monoclinic Ag2 K2 Pa1 Se4 [C2/m, No. 12] by ML-r2SCAN+rVV10 shifted to the HSE06 gap -> long-wavelength Δn 0.150
cubic Ba4 H12 Na2 Pt2 Ru1 [Fm3̄m, No. 225] by ML-r2SCAN + spin-orbit coupling -> VB spin splitting 0.00 meV